Estimated by a model fitted to DFT

lanthanum(111) in contact with yttrium hexaboride (111) by ML-predicted r²SCAN+rVV10 (remark: this method has passed no lab check, and failed one on pairs that react) -> work of separation 2.1 J/m²
Pd2B(010) (Pnnm)/YCo5(11-21) (P6/mmm) by ML-predicted r²SCAN+rVV10 -> work of separation 3.7 J/m²
beryllium(0001) in contact with magnesium tungstate (010) by ML-predicted r²SCAN+rVV10 (remark: this method failed a lab check: a work of adhesion's change between two substrates) -> work of separation 0.5 J/m²
YIr2(110) (Fd-3m)/thorium(110) (Fm-3m) by ML-predicted r²SCAN+rVV10 -> work of separation 4.2 J/m²
VTc(110) (Pm-3m)/FeCo(110) (Pm-3m) by ML-predicted r²SCAN+rVV10 -> work of separation 5.1 J/m²
C2/m TiO(201) on F-43m InAs(110) by ML-predicted r²SCAN+rVV10 (remark: this method failed a lab check: work of separation) -> work of separation 1.6 J/m²
copper dialuminide (110) (I4/mcm)/Fe3Al2Si3(001) (P-1) by ML-predicted r²SCAN+rVV10 (remark: this method failed a lab check: work of separation) -> work of separation 3.3 J/m²
lutetium(10-10) (P63/mmc)/titanium dioxide (112) (I41/amd) by ML-predicted r²SCAN+rVV10 (remark: this method failed a lab check: work of separation) -> work of separation 2.9 J/m²
indium(101) in contact with tungsten disilicide (101) by ML-predicted r²SCAN+rVV10 (remark: this method has passed no lab check, and failed one on pairs that react) -> work of separation 1.7 J/m²
Pt2Si3(0001) (P63/mmc)/cobalt aluminide (110) (Pm-3m) by ML-predicted r²SCAN+rVV10 -> work of separation 3.2 J/m²
lead fluorobromide (001) (P4/nmm)/CuNbO3(110) (C2/m) by ML-predicted r²SCAN+rVV10 -> work of separation 0.3 J/m²
palladium silicide (10-10) (P-62m)/zinc oxide (10-10) (P63mc) by ML-predicted r²SCAN+rVV10 (remark: this method failed a lab check: work of separation) -> work of separation 1.7 J/m²
P6/mmm ZrB2(10-11) on Pbam Bi2Al4O9(010) by ML-predicted r²SCAN+rVV10 (remark: this method failed a lab check: work of separation) -> work of separation 0.8 J/m²
chromium(111) (Im-3m)/NbPd3(101) (I4/mmm) by ML-predicted r²SCAN+rVV10 -> work of separation 4.8 J/m²
gallium nitride (0001)B (P63mc)/yttrium oxyfluoride (01-12) (R-3m) by ML-predicted r²SCAN+rVV10 -> work of separation 1.2 J/m²
silver bromide (100) (Fm-3m)/indium phosphide (100) (F-43m) by ML-predicted r²SCAN+rVV10 -> work of separation 1.1 J/m²
sodium chloride (100) (Fm-3m)/Cu3VS4(100) (P-43m) by ML-predicted r²SCAN+rVV10 -> work of separation 0.6 J/m²
barium tungstate (001) (I41/a)/cesium chloride (110) (Pm-3m) by ML-predicted r²SCAN+rVV10 -> work of separation 0.3 J/m²
ScRh3(100) (Pm-3m)/Ti5Al2C3(0001) (R-3m) by ML-predicted r²SCAN+rVV10 -> work of separation 5.9 J/m²
Fm-3m CaTe(100) on R-3m NaRhO2(10-14) by ML-predicted r²SCAN+rVV10 -> work of separation 0.8 J/m²
nickel nitride (10-11) (P6322)/BaNbO3(100) (Pm-3m) by ML-predicted r²SCAN+rVV10 -> work of separation 2.9 J/m²
Pnma HfSi(210) on Fm-3m ZrC(100) by ML-predicted r²SCAN+rVV10 -> work of separation 2.1 J/m²
strontium hydride (100) (Pnma)/molybdenum trioxide (100) (Pnma) by ML-predicted r²SCAN+rVV10 -> work of separation 1.4 J/m²
P63mc BeO(10-10) on Pna21 ZnGeN2(100) by ML-predicted r²SCAN+rVV10 -> work of separation 0.9 J/m²